## Cs4Mn3F10 in I4/mmm, F migration by the vacancy mechanism, charge: 1, path: the easiest
ML-r2SCAN+U on a learned potential's paths results
barrier height for migration: 0.41 eV

## barium copper sulfide fluoride (BaCuSF) in P4/nmm
ML-r²SCAN results
ε_elec from r2SCAN: 5.07

## crystalline Re3Cr/amorphous HfO2, with 2 interfacial O atoms per nm²
ML-r²SCAN results
remark: a learned potential made the glass
unrelaxed work of adhesion: 2.31 J/m²

## YSi2N3 in P6322
ML-HSE results
heat of formation: -1.21 eV per atom

## LiIn2S3I in Cm
ML-HSE results
predicted bandgap energy: 2.26 eV

## hexagonal V2AlC(0001)/cubic Si(110) stack, lattice match 3
ML-r2SCAN+rVV10 results
remark: this method failed a lab check
W_sep: 4.21 J/m²

## intermetallic SrMg2Ga2 in I4/mmm
ML-r²SCAN results
ωp: 5.07 eV

## strontium calcium nickel germanide Sr2CaNi3Ge3 in P21/m
ML-r²SCAN results
remark: without LO-TO splitting
ω_max(Γ): 267 cm⁻¹

## iridium containing dissolved zinc at 400 kelvin
ML-r²SCAN results
Gibbs free energy of grain boundary segregation: -0.34 eV

## amorphous Mg0.53Sc0.27Si0.12Ti0.08O1.33
an ML model of a learned potential results
mass density (ρ): 3.29 g/cm^3

## magnesium mercury selenide MgHg2Se3 in Imm2, terbium at the mercury position
ML-DD-RSH-CAM results
remark: further charges may be stable; 4f levels left out
transition level ε(0/+1) measured from the VBM: 1.28 eV

## barium scandium lead chloride Ba7ScPb14Cl45 in Fddd
ML-HSE results
predicted bandgap energy: 4.49 eV

## antimonic oxide (Sb2O5) in P212121, missing oxygen atom
ML-HSE results
remark: further charges may be stable
transition level ε(-1/0) measured from the VBM: 2.91 eV

## amorphous Bi66Si19Nb15 oxide
ML-r2SCAN+rVV10 results
remark: a learned potential made the glass
mass density (ρ): 7.03 g/cm^3

## Zr4PaO5 in I4/m
ML-r²SCAN results
G: 99 GPa

## AgBi3O4Cl2 in Amm2
ML-r²SCAN results
static dielectric constant ε0: 39.5

## sodium nickel plutonium oxide Na2NiPuO6 in P21/c, temperature: 300
ML-r²SCAN results
average lattice thermal conductivity κL at 300 K without isotope scattering (Boltzmann transport equation, r2SCAN): 3.4 W/m-K

## junction between PbHfO3 and Ba0.5Ca0.5HfO3 on a (001) PrScO3 substrate
an ML model of a dielectric-dependent hybrid + spin-orbit coupling results
remark: this method failed a lab check
CBO (Ba0.5Ca0.5HfO3 relative to PbHfO3): 1.44 eV

## ReSi/ZnO(0001) stack
ML-r²SCAN results
interfacial energy per unit area (γ_int): -0.59 J/m²

## bilayer Zr2PTe2
ML-r2SCAN+rVV10 results
remark: this method failed a lab check
work of separation W_sep: 0.361 J/m²

## intermetallic Ti3Zn2Ru2 in P-3m1
ML-r²SCAN results
heat of formation: -0.46 eV per atom

## crystalline Ti3AlC4/amorphous ZrO2, with 4.5 interfacial O atoms per nm²
ML-r²SCAN results
remark: a learned potential made the glass
unrelaxed work of adhesion: 4.31 J/m²

## film of Na(110) on Sr-terminated SrMoO3(001)
ML-r2SCAN+rVV10 results
remark: this method failed a lab check
W_sep: 0.59 J/m²

## Sc3Te3BrCl2 in Pmmn
ML-r2SCAN+rVV10 results
heat of formation: -1.81 eV per atom